Values estimated by a neural network for materials that may not exist (not calculations).

- a-La₀.₅Ti₀.₅O₁.₅N₀.₁₇/single-layer WSe₂ heterojunction: ML-r2SCAN with hybrid band edges (remark: a learned potential made the glass; this method failed a lab check) electron injection barrier 1.87 eV
- amorphous In2Zn2O5 on AlGaAs2: ML-r2SCAN with hybrid band edges (remark: a learned potential made the glass; this method failed a lab check) electron injection barrier -1.71 eV
- a-Al₀.₈Y₀.₂O₁.₂₉N₀.₁₄/4H-SiC heterojunction: ML-r2SCAN with hybrid band edges (remark: a learned potential made the glass; this method failed a lab check) electron injection barrier 0.79 eV
- a-Nb₀.₉Pr₀.₁O₂.₄/GaN heterojunction: ML-r2SCAN with hybrid band edges (remark: a learned potential made the glass; this method failed a lab check; 4f levels left out) electron injection barrier 0.90 eV
- a-GeZrO₄/single-layer WSe₂ heterojunction: ML-r2SCAN with hybrid band edges (remark: a learned potential made the glass; this method failed a lab check) electron injection barrier 0.67 eV
- a-Nb₂O₅/4H-SiC heterojunction: ML-r2SCAN with hybrid band edges (remark: a learned potential made the glass; this method failed a lab check) electron injection barrier -0.19 eV
- a-Al₀.₉Si₀.₁N₁.₀₃/4H-SiC heterojunction: ML-r2SCAN with hybrid band edges (remark: a learned potential made the glass; this method failed a lab check) electron injection barrier 0.45 eV
- a-Si₀.₇Nb₀.₃O₁.₈₄N₀.₂/GaN heterojunction: ML-r2SCAN with hybrid band edges (remark: a learned potential made the glass; this method failed a lab check) electron injection barrier 1.76 eV
- a-Lu₀.₆P₀.₄O₁.₁₆N₀.₅/GaN heterojunction: ML-r2SCAN with hybrid band edges (remark: a learned potential made the glass; this method failed a lab check) electron injection barrier 2.48 eV
- amorphous N0.9Sr0.1O2.35 on GaN: ML-r2SCAN with hybrid band edges (remark: a learned potential made the glass; this method failed a lab check) electron injection barrier 2.66 eV
- a-Hg₀.₉Al₀.₁O₁.₀₅/Ga₂AsP heterojunction: ML-r2SCAN with hybrid band edges (remark: a learned potential made the glass; this method failed a lab check) electron injection barrier -0.62 eV
- a-Be₀.₆Nd₀.₄O₁.₂/In₂AsP heterojunction: ML-r2SCAN with hybrid band edges (remark: a learned potential made the glass; this method failed a lab check; 4f levels left out) electron injection barrier 3.28 eV
- a-Nd₀.₇Sc₀.₃O₁.₀₉N₀.₂₇/GaN heterojunction: ML-r2SCAN with hybrid band edges (remark: a learned potential made the glass; this method failed a lab check; 4f levels left out) electron injection barrier 1.05 eV
- amorphous SrO on 4H-SiC: ML-r2SCAN with hybrid band edges (remark: a learned potential made the glass; this method failed a lab check) electron injection barrier -0.78 eV
- a-La₀.₆Al₀.₄O₁.₅/InAs heterojunction: ML-r2SCAN with hybrid band edges (remark: a learned potential made the glass; this method failed a lab check) electron injection barrier 3.53 eV
- a-Y₀.₇Al₀.₃O₁.₀₉P₀.₂₇/Ge₇Sn heterojunction: ML-r2SCAN with hybrid band edges (remark: a learned potential made the glass; this method failed a lab check) electron injection barrier 2.66 eV
- a-Sr₀.₇P₀.₃O₁.₄₅/GaN heterojunction: ML-r2SCAN with hybrid band edges (remark: a learned potential made the glass; this method failed a lab check) electron injection barrier 2.34 eV
- a-Hf₀.₉Sc₀.₁O₁.₆₇P₀.₁₉/GaN heterojunction: ML-r2SCAN with hybrid band edges (remark: a learned potential made the glass; this method failed a lab check) electron injection barrier 1.91 eV
- a-Al₀.₅Sc₀.₅O₀.₉₁N₀.₃₉/InP heterojunction: ML-r2SCAN with hybrid band edges (remark: a learned potential made the glass; this method failed a lab check) electron injection barrier 2.35 eV
- amorphous AlTmO3 on GaN: ML-r2SCAN with hybrid band edges (remark: a learned potential made the glass; this method failed a lab check; 4f levels left out) electron injection barrier 1.96 eV
- amorphous Ga2Ge2O7 on Ge: ML-r2SCAN with hybrid band edges (remark: a learned potential made the glass; this method failed a lab check) electron injection barrier 0.74 eV
- a-SiO₁.₂₂N₀.₅₂/InAs heterojunction: ML-r2SCAN with hybrid band edges (remark: a learned potential made the glass; this method failed a lab check) electron injection barrier 4.49 eV
- a-GaLuO₃/GaN heterojunction: ML-r2SCAN with hybrid band edges (remark: a learned potential made the glass; this method failed a lab check) electron injection barrier 0.92 eV
- a-TaAlO₄/4H-SiC heterojunction: ML-r2SCAN with hybrid band edges (remark: a learned potential made the glass; this method failed a lab check) electron injection barrier 0.59 eV
- a-VO₁.₈₂P₀.₄₅/GaN heterojunction: ML-r2SCAN with hybrid band edges (remark: a learned potential made the glass; this method failed a lab check) electron injection barrier 1.98 eV
- a-Ca₀.₇Zr₀.₃O₀.₉₅N₀.₂₄/GaN heterojunction: ML-r2SCAN with hybrid band edges (remark: a learned potential made the glass; this method failed a lab check) electron injection barrier 1.08 eV
- a-Tb₀.₈Zr₀.₂O₁.₆/GaN heterojunction: ML-r2SCAN with hybrid band edges (remark: a learned potential made the glass; this method failed a lab check; 4f levels left out) electron injection barrier 1.42 eV
- a-Ta₂Ti₂O₉/single-layer WSe₂ heterojunction: ML-r2SCAN with hybrid band edges (remark: a learned potential made the glass; this method failed a lab check) electron injection barrier -0.06 eV
- a-Ta₀.₈Hf₀.₂O₂.₄/Si heterojunction: ML-r2SCAN with hybrid band edges (remark: a learned potential made the glass; this method failed a lab check) electron injection barrier 0.73 eV
- a-Hf₀.₆Sc₀.₄O₁.₈/GaN heterojunction: ML-r2SCAN with hybrid band edges (remark: a learned potential made the glass; this method failed a lab check) electron injection barrier 1.82 eV
- amorphous Dy0.9Si0.1O1.33N0.15 on GaN: ML-r2SCAN with hybrid band edges (remark: a learned potential made the glass; this method failed a lab check; 4f levels left out) electron injection barrier 1.54 eV
- a-ZrO₂/Ga₂AsP heterojunction: ML-r2SCAN with hybrid band edges (remark: a learned potential made the glass; this method failed a lab check) electron injection barrier 1.06 eV